* BaTe3 (001) [P-421m]/Cu2HgSiTe4 (001) [I-42m] heterointerface: ML-r2SCAN+rVV10 with HSE06 band edges band offset VBM(BaTe3) − VBM(Cu2HgSiTe4) -1.17 eV
* KTbS2 (10-11) [R-3m]/CuInS2 (101) [I-42d] heterointerface: ML-r2SCAN+rVV10 with HSE06 band edges (remark: 4f levels left out) band offset VBM(KTbS2) − VBM(CuInS2) -0.74 eV
* R-3m MgAl2Se4(0001) on P-3m1 SnS2(0001): ML-r2SCAN+rVV10 with HSE06 band edges band offset VBM(MgAl2Se4) − VBM(SnS2) 1.76 eV
* Nd2O2Se (01-11) [P-3m1]/HfSiO4 (101) [I41/amd] heterointerface: ML-r2SCAN+rVV10 with HSE06 band edges (remark: 4f levels left out) band offset VBM(Nd2O2Se) − VBM(HfSiO4) 2.30 eV
* LiBr (110) [Fm-3m]/AlAs (110) [F-43m] heterointerface: ML-r2SCAN+rVV10 with HSE06 band edges band offset VBM(LiBr) − VBM(AlAs) -2.90 eV
* LiF (100) [Fm-3m]/BeSe (110) [F-43m] heterointerface: ML-r2SCAN+rVV10 with HSE06 band edges band offset VBM(LiF) − VBM(BeSe) -4.54 eV
* PrScO3 (100) [Pnma]/CdTe (110) [F-43m] heterointerface: ML-r2SCAN+rVV10 with HSE06 band edges (remark: 4f levels left out) band offset VBM(PrScO3) − VBM(CdTe) -2.14 eV
* BN (110) [F-43m]/SrHCl (001) [P4/nmm] heterointerface: ML-r2SCAN+rVV10 with HSE06 band edges band offset VBM(BN) − VBM(SrHCl) -1.01 eV